formula	symmetry	system	functional	remark	result
LaTm3S6	P2_1/m	-	ML-DFT-r2SCAN	-	ε_inf 6.26
largely disordered W3La on amorphous ZrO2	-	-	ML-DFT-r2SCAN	a learned potential made the glass	rigid work of separation 3.90 J m-2
a-SiSbSeS (atomic ratio Si:Sb:Se:S = 8:10:56:26)	-	-	ML-r2SCAN+D3	a learned potential made the glass	estimated E_g (without band tails) 1.58 eV
a-Zr18.7Hf10.9La2.4Sc2O65.9	-	-	ML-DFT-r2SCAN	a learned potential made the glass	static k value 22.4
a-B14.3Si14.3Al13.4O34.3N23.8	-	-	ML-r2SCAN+rVV10	a learned potential made the glass	formation energy per atom -2.08 eV per atom
CuIn3P2Se2	P-4m2	point defect V(Cu)^×, Cu-rich	ML-r2SCAN+rVV10	-	energy of formation 0.43 eV
(010) TcBr3 surface	Pmmn	-	ML-r2SCAN+rVV10	-	E_vac − E_VBM 5.75 eV
Ta5ReSi2	P-4m2	-	ML-DFT-PBEsol	-	intrinsic resistivity at 300 K 76 uOhm cm